A fitted model's guesses for known or invented materials (not calculations).

S4Ga in Cmcm by ML-r2SCAN -> formation energy -0.30 eV/atom
Ba2NaY2InSb2O12 in P4/mmm by ML-HSE06 -> predicted band gap 3.86 eV
In0.25Al0.125Ga0.625N–AlxGa1−xN (x = 0.3125) heterointerface on a (0001) GaN substrate by ML-HSE06 + spin-orbit coupling (remark: this method failed a lab check) -> electron barrier from the first layer into the second 0.88 eV
S-Te-Mo-P glass (29 at.% Te, 14 at.% Mo and 9 at.% P, balance S) by ML-r2SCAN+rVV10 (remark: a learned potential made the glass) -> formation energy -0.20 eV/atom